According to ML-r²SCAN, AuRhTaZn [I-4m2] has a resistivity times mean free path along best axis of 22.0 ×10⁻¹⁶ Ω m². At the ML-r2SCAN+rVV10 level, GaHfSe2 [R3m] shows a resistivity times mean free path along best axis of 16.2 ×10⁻¹⁶ Ω m². At the ML-r²SCAN level, NbNi5Zn2 [I4/mmm] shows a resistivity times mean free path along best axis of 17.6 ×10⁻¹⁶ Ω m². According to ML-r²SCAN, YRh2Si2 [P-3m1] has a resistivity times mean free path along best axis of 12.5 ×10⁻¹⁶ Ω m².